Rough figures, taken from calculations and perturbed at random

ordered crystalline IGZO, Li diffusing interstitially, +1 charge state
functional: approximate DFT (r2SCAN)
migration energy barrier along the [0 1 0] direction: 0.7 eV

fluorite-type nickel disilicide, diffusion of Ni-site Pd via Ni vacancies
functional: approximate DFT (r2SCAN)
remark: In r2SCAN the search met a form with two or more host atoms on other elements' sites, 2.0 eV under the path's top
migration barrier for 3D diffusion: 3.37 eV

GaAs (F-43m), Mg migration by the interstitial mechanism, zinc-blende, charge +2
functional: approximate hybrid DFT (HSE06)
migration barrier for 3D diffusion: 1.16 eV

rock-salt magnesium oxide, diffusion of Mg-site Be via Mg vacancies, -2 charge state
functional: approximate DFT (r2SCAN)
migration barrier for 3D diffusion: 1.61 eV

zinc-blende gallium phosphide, Be diffusing interstitially, +2 charge state
functional: approximate DFT (r2SCAN)
migration barrier for 3D diffusion: 1.3 eV

zircon-type ZrSiO4, Na diffusing interstitially, +1 charge state
functional: approximate DFT (r2SCAN)
migration energy barrier along the [0 0 1] direction: 0.05 eV

SnO (P4/nmm), In migration by the interstitial mechanism, tetragonal, charge +1
functional: approximate DFT (r2SCAN)
E_mig within the (0 0 1) plane: 0.6 eV

4H-silicon carbide, diffusion of Si-site Ge via Si vacancies, -2 charge state, unpaired electrons: 2
functional: approximate DFT (r2SCAN)
E_mig within the (0 0 1) plane: 2.57 eV

BN (P63/mmc), Co migration by the interstitial mechanism, hexagonal, charge 0, unpaired electrons: 1
functional: approximate DFT (r2SCAN)
E_mig within the (0 0 1) plane: 0.28 eV

bixbyite scandium oxide, Be diffusing interstitially, +2 charge state
functional: approximate DFT (r2SCAN)
migration barrier for 3D diffusion: 1.65 eV

β-silicon nitride, Ge diffusing interstitially, +2 charge state
functional: approximate DFT (r2SCAN)
migration energy barrier along the [0 0 1] direction: 0.45 eV

θ-alumina, vanadium diffusing interstitially, +2 charge state, unpaired electrons: 3
functional: approximate hybrid DFT (HSE06)
remark: r2SCAN's barrier changed by +0.36 eV from the smaller supercell to the larger, so it may not be converged in the cell's size; By the program's test, r2SCAN's top is a crossing of two electronic states, and not a smooth saddle
migration energy barrier along the [0 1 0] direction: 1.53 eV

SiGe (F-43m), C migration by the interstitial mechanism, ordered zinc-blende, charge 0
functional: approximate DFT (r2SCAN)
migration barrier for 3D diffusion: 0.87 eV

zinc-blende aluminum arsenide, He diffusing interstitially, neutral
functional: approximate DFT (r2SCAN)
migration barrier for 3D diffusion: 0.56 eV

cuprite cuprous oxide, Fe diffusing interstitially, +1 charge state, unpaired electrons: 3
functional: approximate hybrid DFT (HSE06)
remark: The search reached its limit of time before it had tried every likely hop, so a lower path is likelier than usual; The lowest form's or the saddle's largest moves, in the smaller cell and then in HSE06, add up to over 0.8 Å, so HSE06's value is less sure
migration barrier for 3D diffusion: 0.91 eV

α-quartz silica, Li diffusing interstitially, +1 charge state
functional: approximate DFT (r2SCAN)
migration energy barrier along the [0 0 1] direction: 0.16 eV

wurtzite beryllium oxide, Ti diffusing interstitially, +4 charge state
functional: approximate DFT (r2SCAN)
remark: In r2SCAN another form that isn't compact lies up to 0.1 eV below the one that the barrier counts from
E_mig within the (0 0 1) plane: 2 eV

fcc nickel, F diffusing interstitially
functional: approximate DFT (r2SCAN)
migration barrier for 3D diffusion: 0.89 eV

BAs (F-43m), Zn migration by the vacancy mechanism, zinc-blende, on B's site, paired with a vacancy of B, charge -4
functional: approximate DFT (r2SCAN)
remark: The guest and the vacancy have formal charges of one sign, so they may repel, and be kept together only by the definition; In r2SCAN a form with the empty site further from the guest, or the host further rearranged, lies up to 0.2 eV below the lowest compact form; The r2SCAN search in 216 sites also met a path whose top is at only about 3.1 eV
migration barrier for 3D diffusion: 3.7 eV

ZnTe (F-43m), Ga migration by the interstitial mechanism, zinc-blende, charge +1
functional: approximate DFT (r2SCAN)
migration barrier for 3D diffusion: 1.35 eV

rhombohedral yttrium oxyfluoride, Fe diffusing interstitially, +1 charge state, unpaired electrons: 3
functional: approximate hybrid DFT (HSE06)
E_mig within the (0 0 1) plane: 2.39 eV

La2O3 (P-3m1), Be migration by the interstitial mechanism, hexagonal, charge +2
functional: approximate DFT (r2SCAN)
remark: The lowest form's or the saddle's largest moves, in the smaller cell and then in HSE06, add up to over 0.8 Å, so HSE06's value is less sure
E_mig within the (0 0 1) plane: 0.46 eV

Ti (P63/mmc), Re migration by the vacancy mechanism, hcp, on Ti's site, paired with a vacancy of Ti
functional: approximate DFT (r2SCAN)
E_mig within the (0 0 1) plane: 0.91 eV

rhombohedral lanthanum aluminate, Cl diffusing interstitially, -1 charge state
functional: approximate hybrid DFT (HSE06)
remark: The lowest form's or the saddle's largest moves, in the smaller cell and then in HSE06, add up to over 0.8 Å, so HSE06's value is less sure
migration barrier for 3D diffusion: 0.81 eV